Estimated by a model fitted to DFT

1. rubidium iodide (100) deposited on iron disulfide (100): ML-estimated r2SCAN+rVV10 W_sep 0.36 J/m^2
2. FeAl6(100) deposited on titanium monosilicide (110): ML-estimated r2SCAN+rVV10 W_sep 2.4 J/m^2
3. V6C5(0001) deposited on CoSn(0001): ML-estimated r2SCAN+rVV10 W_sep 5.26 J/m^2
4. cobalt monosilicide (110) deposited on YNi2(111): ML-estimated r2SCAN+rVV10 W_sep 3.75 J/m^2
5. LiPd(10-11) deposited on AlB2-type yttrium disilicide (10-11): ML-estimated r2SCAN+rVV10 W_sep 2.18 J/m^2
6. LaRh(001) deposited on zirconium disilicide (021): ML-estimated r2SCAN+rVV10 W_sep 2.7 J/m^2
7. trichromium silicide (110) deposited on RbHoSe2(10-14): ML-estimated r2SCAN+rVV10 (remark: this method failed a lab check: work of separation) W_sep 1.6 J/m^2
8. Pm-3m TiRe(111) on Pnma Ni2Si(101): ML-estimated r2SCAN+rVV10 W_sep 5.16 J/m^2
9. Pt6Si5(001) deposited on zinc orthostannate (101) [spinel (111)]: ML-estimated r2SCAN+rVV10 (remark: this method failed a lab check: work of separation) W_sep 2.01 J/m^2
10. lithium antimonide (100) deposited on aluminum tantalate (010): ML-estimated r2SCAN+rVV10 W_sep 1.64 J/m^2
11. hafnium nitride (100) deposited on ditantalum boride (001): ML-estimated r2SCAN+rVV10 W_sep 2.93 J/m^2
12. Pa-3 CuS2(100) on Cmc21 BaMgF4(010): ML-estimated r2SCAN+rVV10 (remark: this method failed a lab check: work of separation) W_sep 0.3 J/m^2
13. aluminum(111) deposited on gold(100): ML-estimated r2SCAN+rVV10 W_sep 2.83 J/m^2
14. ThRh3(100) deposited on sodium chloride (100): ML-estimated r2SCAN+rVV10 (remark: this method failed a lab check: work of separation) W_sep 0.78 J/m^2
15. iron(110)/Al-terminated 211 MAX-structured Ta2AlC(0001): ML-estimated r2SCAN+rVV10 (remark: this method has passed no lab check, and failed one on pairs that react) W_sep 3.74 J/m^2
16. rhenium(0001)/C40-structured vanadium disilicide (0001): ML-estimated r2SCAN+rVV10 (remark: this method has passed no lab check, and failed one on pairs that react) W_sep 4.92 J/m^2
17. barium metaplumbate (001) deposited on rhombohedral germanium telluride (11-20): ML-estimated r2SCAN+rVV10 W_sep 1.65 J/m^2
18. tetragonal yttrium disilicide (103) deposited on Ni3Sn4(100): ML-estimated r2SCAN+rVV10 W_sep 2.41 J/m^2
19. tungsten mononitride (10-10) deposited on TaNi2(110): ML-estimated r2SCAN+rVV10 W_sep 2.89 J/m^2
20. scandium(0001)/Al-terminated 211 MAX-structured Nb2AlC(0001): ML-estimated r2SCAN+rVV10 (remark: this method has passed no lab check, and failed one on pairs that react) W_sep 3.32 J/m^2
21. Pm-3m HoHg(100) on Fd-3m LaRu2(100): ML-estimated r2SCAN+rVV10 W_sep 3.38 J/m^2
22. ZrNi3(10-10) deposited on barium peroxide (110): ML-estimated r2SCAN+rVV10 (remark: this method failed a lab check: work of separation) W_sep 2.67 J/m^2
23. beryllium selenide (100) deposited on silica(001) [P4_12_12]: ML-estimated r2SCAN+rVV10 W_sep 2.93 J/m^2
24. P6/mmm YSi2(10-11) on C2/c BiVO4(010): ML-estimated r2SCAN+rVV10 (remark: this method failed a lab check: work of separation) W_sep 1.24 J/m^2
25. titanium nitride (001)/α-MoB-structured molybdenum monoboride (110): ML-estimated r2SCAN+rVV10 (remark: this method has passed no lab check, and failed one on pairs that react) W_sep 1.9 J/m^2
26. gallium(111) deposited on sodium(110): ML-estimated r2SCAN+rVV10 W_sep 1.26 J/m^2
27. Mo3B2(110) deposited on CaAg(111): ML-estimated r2SCAN+rVV10 W_sep 2.74 J/m^2
28. Mo5Ge3(100) deposited on rhodium(100): ML-estimated r2SCAN+rVV10 W_sep 3.82 J/m^2
29. I4/m Ti5Se4(110) on Cmcm YGe(111): ML-estimated r2SCAN+rVV10 W_sep 1.08 J/m^2
30. strontium peroxide (001) deposited on calcium magnesium nitride (0001): ML-estimated r2SCAN+rVV10 W_sep 0.69 J/m^2
31. molybdenum monocarbide (10-11) deposited on tungsten carbide (10-10): ML-estimated r2SCAN+rVV10 W_sep 4.96 J/m^2
32. F-43m YPtSb(110) on Cmc21 SrBi2Ta2O9(100): ML-estimated r2SCAN+rVV10 W_sep 1.51 J/m^2